## tetragonal TaThSrNaC4 [P4/nmm]
ML-r2SCAN meta-GGA results
incompressibility: 80 GPa

## monolayer ZrS2 on ZrC(100)
ML-r2SCAN+rVV10 results
unrelaxed work of separation W_sep: 0.90 J m-2

## orthorhombic NiAgCa2N2 [Pmmm]
ML-r2SCAN meta-GGA results
modulus of rigidity (G): 48.1 GPa

## tetragonal LiBO2 [I-42d]
ML-r2SCAN meta-GGA results
static dielectric constant ε0: 7.2

## Pm-3m LaPd3(110) on Pnma Ca2Ge(011)
ML-r2SCAN+rVV10 with HSE06 band edges results
remark: this method failed a lab check
electron barrier height: 0.71 eV

## monoclinic SAl2C2 [C2], (20-1) surface
ML-r2SCAN meta-GGA results
surface energy σ: 1.07 J m-2

## tetragonal Ni3P2 [P-4m2], (001) surface
ML-r2SCAN meta-GGA results
work function Φ: 5.20 eV

## TaB (111) (Cmcm) grown on BaSe3 (001) (P-42_1m), fit 2
ML-r2SCAN+rVV10 results
remark: this method failed a lab check
separation work: 2.27 J m-2

## tetragonal TcCs2I2Cl4 [I4/mmm]
ML-r2SCAN+rVV10 results
E_form: -1.50 eV per atom

## ZnTe/ZnS0.3125Te0.6875 on InP(001)
ML-HSE06 + SOC results
remark: this method failed a lab check
Ev(ZnTe) - Ev(ZnS0.3125Te0.6875): 0.34 eV

## tetragonal CaC6N6 [P4_2/n], (211) surface, from the bulk band edges
ML-HSE06 hybrid DFT results
E_vac − E_VBM: 8.98 eV

## orthorhombic MnNaF4 [Pba2]
ML-r2SCAN+U results
E_form: -2.91 eV per atom